Estimates from a network trained on simulations (not first-principles results).

- Al$_3$BiSb$_4$ [P$\bar{4}$3m, No. 215], Al and Bi on each other's sites, charge: 0: ML-r2SCAN+rVV10 energy cost of swapping two nearby atoms -0.03 eV
- amorphous Al59La21Ta15Si5 oxide: an ML model of a learned potential density ρ 4.76 g/cm^3
- PbZr0.75Ti0.25O3/LaInO3 on SrZrO3(001): an ML model of a dielectric-dependent hybrid + SOC (remark: this method failed a lab check) band offset VBM(PbZr$_{0.75}$Ti$_{0.25}$O$_3$) − VBM(LaInO$_3$) 0.75 eV
- Cl$_{12}$F$_6$Mn$_3$S$_2$Se [P$\bar{1}$, No. 2]: ML-r2SCAN+rVV10 modulus of rigidity (G) 7.8 GPa
- ZrSiS/PtS$_2$ monolayer junction: ML-r2SCAN+rVV10 with HSE06 band edges (remark: this method failed a lab check) n-SBH 0.72 eV
- KBH4 [P42/nmc], Ba on K's site: ML-r2SCAN with HSE06 band edges (remark: further charges may be stable) charge-state transition level (1+/0) referenced to the VBM 6.32 eV
- BeCu$_4$Dy [P$\bar{6}$m2, No. 187], (21$\bar{3}$1) surface: ML-r2SCAN surface formation energy 1.69 J/m2
- FeTh [Pnma, No. 62]: ML-r2SCAN unscreened plasma frequency 2.43 eV
- H$_3$Li$_2$N$_2$Na [Pm, No. 6]: ML-r2SCAN effective mass of a hole (m*$_h$) 1.97 mₑ
- interface between crystalline HfNbN$_2$ and HfO$_2$: ML-r2SCAN (remark: a learned potential made the glass; this method failed a lab check) gate electrode EWF 4.34 eV
- crystalline HfWC2 on amorphous HfO2 with 4.5 O/nm² between them: ML-r2SCAN (remark: a learned potential made the glass) rigid work of separation 3.34 J/m2
- monolayer ZrSe2 on Ta(110): ML-r2SCAN+rVV10 unrelaxed W$_{sep}$ 2.31 J/m2
- ordered Mg$_{0.5}$Zn$_{0.5}$Al [Fm$\bar{3}$m, No. 225], (110) surface: ML-r2SCAN surface formation energy 0.71 J/m2
- AgAuP4 [Cmcm]: ML-r2SCAN formation energy 0.01 eV/atom
- amorphous As12Ga5Te3Se80: ML-r2SCAN+D3 (remark: a learned potential made the glass) predicted E$_g$ (without band tails) 1.44 eV
- Bi$_4$O$_8$TeY$_2$ [P4/mmm, No. 123]: ML-r2SCAN+rVV10 bulk modulus B$_0$ 67 GPa
- Hf$_2$N$_3$Nb$_2$ [I4/mmm, No. 139]: ML-PBEsol predicted bandgap 0.00 eV
- Ga$_3$O$_{10}$Rb$_2$Sc$_3$ [R3m, No. 160]: ML-r2SCAN electron effective mass 0.52 mₑ
- Hg$_2$I$_3$Te [P2$_1$/c, No. 14], (010) surface: ML-r2SCAN surface formation energy 0.10 J/m2
- Al$_2$La$_4$O$_9$ [P2$_1$/c, No. 14]: ML-r2SCANh (remark: without LO-TO splitting) highest optical phonon frequency at Γ 865 cm-1
- CuSrW [P6$_3$/mmc, No. 194]: ML-r2SCAN ρ(300 K) 32.8 micro-ohm cm
- La0.5Y0.5ScO3/Ba0.5Sr0.5TiO3 on Y0.5Bi0.5Al0.25Sc0.75O3(001): an ML model of a dielectric-dependent hybrid + SOC (remark: this method failed a lab check) band offset VBM(La$_{0.5}$Y$_{0.5}$ScO$_3$) − VBM(Ba$_{0.5}$Sr$_{0.5}$TiO$_3$) -0.30 eV
- I$\bar{4}$2d CuGaS$_2$(110) covered by P$\bar{3}$m1 Er$_2$O$_2$Se(01$\bar{1}$1): ML-r2SCAN+rVV10 with HSE06 band edges (remark: 4f levels left out) band offset VBM(Er$_2$O$_2$Se) − VBM(CuGaS$_2$) -0.16 eV
- P4/nmm BaHI(001) covered by P$\bar{4}$m2 Si$_3$Ge(210) [diamond structure (310)]: ML-r2SCAN+rVV10 with HSE06 band edges band offset VBM(Si$_3$Ge) − VBM(BaHI) 1.36 eV